# Properties predicted by machine learning for real and hypothetical materials

| compound | symmetry | system | theory | result |
|---|---|---|---|---|
| NaNbO3 | P31 | - | ML-r2SCAN | mean linear thermal expansion at 300 K 14.3 ppm/K |
| ordered Mg<sub>0.25</sub>Zn<sub>0.75</sub>Se | P-43m | - | ML-GW (G0W0@HSE06) | predicted band gap 3.32 eV |
| CrGe<sub>3</sub> (chromium germanide) | P-3m1 | neutral germanium vacancy (VGe), Ge-rich limit | ML-r2SCAN | formation energy 1.15 eV |
| Hf-Ta-Ti-Cr compound HfTa<sub>6</sub>TiCr<sub>16</sub> | P-6m2 | (11-24) facet | ML-r2SCAN | surface energy 3.17 J/m² |